Estimates, from a fitted model

# ML-estimated longitudinal acoustic velocity [km/s]; ML-estimated Debye temperature [K]; ML-estimated ΔH_f [eV/atom]; ML-estimated Young's modulus E [gigapascals]; ML-estimated incompressibility [GPa]
Ti2InC0.52N0.48 is 6.6 502 -0.94 230 156
Ru3C is 6.3 452 0.07 326 309
rhombohedral ScCr(BiO3)2 (R-3) is 5.1 375 -2.17 164 122
Ba0.42Br4Sb8.74Ge3.26 is 2.8 177 -0.33 34.0 26.3
Ni0.2Mg1.8Si0.49Sn0.5Bi0.01 is 5.5 360 -0.26 83 58
Ga0.0927In0.8343Te is 2.8 165 -0.40 38.5 28.0
MgCdSi0.79Sn0.2Sb0.01 is 4.9 337 -0.14 89 56
Sr0.6Mg0.4 is 3.5 199 -0.06 23.5 18.7